Approximate values: calculated results with some random noise added.

For the top of the highest hop in which the guest moves for Mg migration by the vacancy mechanism in GaN (P63mc, wurtzite, on Ga's site, paired with a vacancy of Ga, charge -4) (remark: The guest and the vacancy have formal charges of one sign, so they may repel, and be kept together only by the definition), the approximate DFT (r2SCAN) value is 1.35 eV.
The table lists the approximate DFT (r2SCAN) top of the highest hop in which the guest moves for As migration by the vacancy mechanism in ZnTe (F-43m, zinc-blende, on Te's site, paired with a vacancy of Te, charge +1) as 2.15 eV.
For reference, the approximate DFT (r2SCAN) top of the highest hop in which the guest moves for Pt-vacancy-assisted migration of Pt-site Re in Pt (platinum) is 2.88 eV.
For Cl migration by the vacancy mechanism in GeO2 (P3121, α-quartz, on O's site, paired with a vacancy of O, charge +1), the top of the highest hop in which the guest moves expected from approximate DFT (r2SCAN) is 3.06 eV.
We consider Mg migration by the vacancy mechanism in GaSb (F-43m, zinc-blende, on Ga's site, paired with a vacancy of Ga, charge -4) (remark: The guest and the vacancy have formal charges of one sign, so they may repel, and be kept together only by the definition; In r2SCAN a form with the empty site further from the guest, or the host further rearranged, lies up to 0.1 eV below the lowest compact form; The r2SCAN search in 128 sites also met a path whose top is at only about 1.6 eV), for which the approximate DFT (r2SCAN) top of the highest hop in which the guest moves is about 0.2 eV.
In the approximate DFT (r2SCAN) description of O-vacancy-assisted migration of O-site N in In2O3 (indium sesquioxide) (Ia-3, bixbyite, 1+ charge state), the top of the highest hop in which the guest moves is 1.4 eV.
This section concerns Ni-vacancy-assisted migration of Ni-site Au in NiSi (nickel monosilicide) (Pnma, orthorhombic), whose top of the highest hop in which the guest moves in approximate DFT (r2SCAN) is about 2.03 eV.
The value we adopt for the approximate DFT (r2SCAN) top of the highest hop in which the guest moves of Ni-vacancy-assisted migration of Ni-site Pt in NiSi (nickel monosilicide) (Pnma, orthorhombic) is 2.39 eV.
The top of the highest hop in which the guest moves obtained with approximate DFT (r2SCAN) for Cd-vacancy-assisted migration of Cd-site In in CdTe (cadmium(II) telluride) (1- charge state) is 1.30 eV.
The short answer is that the approximate hybrid DFT (HSE06) top of the highest hop in which the guest moves for N-vacancy-assisted migration of N-site P in BN (boron nitride) (F-43m, zinc-blende, 1+ charge state) is about 4.94 eV.
Approximate DFT (r2SCAN) | Ni migration by the vacancy mechanism in TiSi2 (Fddd, C54, on Ti's site, paired with a vacancy of Ti) | top of the highest hop in which the guest moves | about 3.5 eV
